Machine-learning estimates, not calculations

crystal & symmetry & case & functional & remark & result \\
\hline
La2O3 & P-3m1 & Ga migration by the interstitial mechanism, hexagonal, charge -1 & ML-predicted DFT (r2SCAN) & - & migration barrier 0.84 eV \\
α-quartz GeO$_{2}$ & - & nearest-neighbor $\mathrm{In_{Ge}}$–$\mathrm{Cl_{i}}$ pair & ML-predicted hybrid DFT (HSE06) & - & pair binding energy ($\mathrm{In_{Ge}}^{×}$ + $\mathrm{Cl_{i}}^{•}$ ⇌ ($\mathrm{In_{Ge}}$–$\mathrm{Cl_{i}}$)$^{•}$, energy released on pairing) 0.76 eV \\
θ-Al$_{2}$O$_{3}$ & C2/m & nearest-neighbor $\mathrm{Ga_{Al}}$–$\mathrm{Cu_{i}}$ pair & ML-estimated hybrid DFT (HSE06) & shallow levels aren't counted & (+/-) level relative to the valence band maximum 5.72 eV \\
monoclinic HfO$_{2}$ & P2$_{1}$/c & nearest-neighbor $\mathrm{Li_{Hf}}$–$\mathrm{N_{O}}$ pair & estimated hybrid DFT (HSE06) & shallow levels aren't counted & (4+/2+) level relative to the valence band maximum 1.18 eV \\
wurtzite ZnO & P63mc & Al on Zn's site next to C on Zn's site & ML-estimated hybrid DFT (HSE06) & - & pair binding energy ($\mathrm{Al_{Zn}}^{•}$ + $\mathrm{C_{Zn}}^{×}$ ⇌ ($\mathrm{Al_{Zn}}$–$\mathrm{C_{Zn}}$)$^{•}$, energy released on pairing) 0.27 eV \\
β-Ga2O3 & C2/m & Nb on Ga's site next to a vacancy of Ga & surrogate hybrid DFT (HSE06) & - & pair binding energy ($\mathrm{Nb_{Ga}}^{••}$ + $\mathrm{V_{Ga}}$′′ ⇌ ($\mathrm{Nb_{Ga}}$–$\mathrm{V_{Ga}}$)$^{×}$, energy released on pairing) 2.26 eV \\
ordered Hf$_{0.5}$Zr$_{0.5}$O$_{2}$ & Pc & nearest-neighbor $\mathrm{La_{Zr}}$–$\mathrm{S_{O}}$ pair, compositionally ordered alloy & surrogate hybrid DFT (HSE06) & shallow levels aren't counted & (3+/+) level relative to the valence band maximum 1.7 eV \\
zinc-blende InP & F-43m & Ga on P's site next to La on In's site & ML-estimated hybrid DFT (HSE06) & - & pair binding energy (neutral pair from neutral constituents, energy released on pairing) 0.19 eV \\
diamond-cubic Ge & - & nearest-neighbor $\mathrm{C_{i}}$–$\mathrm{O_{i}}$ pair & ML-estimated hybrid DFT (HSE06) & shallow levels aren't counted & (+/0) level's depth below the conduction band minimum 0.65 eV \\
zircon (ZrSiO$_{4}$) & - & nearest-neighbor $\mathrm{In_{Si}}$–$\mathrm{V_{O}}$ pair & estimated hybrid DFT (HSE06) & shallow levels aren't counted & (+/-) level relative to the valence band maximum 3.64 eV \\
monoclinic ZrO2 & P21/c & Ba on Zr's site next to P on Zr's site & ML-hybrid DFT (HSE06) & - & pair binding energy ($\mathrm{Ba_{Zr}}$′′ + $\mathrm{P_{Zr}}^{•}$ ⇌ ($\mathrm{Ba_{Zr}}$–$\mathrm{P_{Zr}}$)′, energy released on pairing) 1.45 eV \\
bixbyite In2O3 & Ia-3 & F on O's site next to P on O's site & ML-predicted hybrid DFT (HSE06) & shallow levels aren't counted & (4+/2+) level relative to the valence band maximum 1.4 eV \\